Surrogate-model predictions

| Compound | Space group | Case | Functional | Remark | Result |
|---|---|---|---|---|---|
| ferroelectric orthorhombic HfO2 | - | complex formed by a W-for-Hf substitution and a W-for-Hf substitution (WHf–WHf) | ML-HSE | - | Eb (energy cost of separating the pair) for neutral defects 0.23 eV |
| 4H-SiC | - | complex formed by a Cl interstitial and a Mn-for-Si substitution (Cl(i)–Mn(Si)) | ML-estimated HSE | - | Eb (energy cost of separating the pair) for neutral defects 3.16 eV |
| θ-Al2O3 | C2/m | vacancy of Al next to interstitial Cr | ML-HSE | shallow levels aren't counted | donor level (+/0) above Ev 1.4 eV |